compound; space group; case; functional; remark; result
KMgPO4·H2O (010) surface; Pc; -; ML-DFT-r2SCAN; -; ionisation energy 5.6 eV
KCa4(LaO3)3; Ama2; N on O's site; ML-DFT-HSE06; further charges may be stable; ε(−1/0) − Ev 2.1 eV
ZnSe0.5Te0.5/GaP0.125Sb0.875 on GaAs(110); -; -; ML-HSE06+SOC; this method failed a lab check; ΔEv (ZnSe0.5Te0.5 relative to GaP0.125Sb0.875) -1.2 eV
YVO4; I41/a; Zr on Y's site, in the growth that favours it most; ML-r²SCAN with HSE06 band edges; further charges may be stable; ΔHf (EF = E_VBM + Eg/2) -0.6 eV